Compound, Symmetry, Theory, Remark, Result
SbTi₂Y₅, I4/mmm, ML-DFT-r2SCAN, -, plasma frequency 1.8 eV
Fe(110) in contact with PbF₂(110), -, ML-r2SCAN+rVV10, this method failed a lab check, work of separation 0.9 J/m²
IrBi₂O₇(103) slab, Imma, ML-DFT-r2SCAN, -, work function 6.3 eV
C₁₇H₁₃BrO₄Ti, P2₁2₁2₁, ML-r2SCAN+rVV10, -, hole mass 9 m_e
TiMn₂P₃O₁₂, C2, ML-r2SCAN+U, -, hole mass 4 m_e
PtLa₂O₄, Cmce, ML-DFT-r2SCAN, -, shear modulus 39 GPa
"Pm3̄m HfIr₃(110) contact to Fd3̄m ZnGa₂O₄(110), coincidence cell 4", -, ML-r2SCAN+rVV10 with HSE06 band edges, this method failed a lab check, electron barrier 1.0 eV
Be₄Mg₃Te₇, C2, ML-DFT-r2SCAN, -, hole mass 0.7 m_e